Properties predicted by machine learning for known or invented materials (not first-principles results)

| compound | symmetry | functional | result |
|---|---|---|---|
| Y3Al2Ti3 | Cmcm | ML-r2SCAN meta-GGA | CIELAB lightness L* 77.9 |
| Ca2CoMnGe2O10 | P-1 | ML-HSE06 hybrid DFT | magnetization 0.011 T |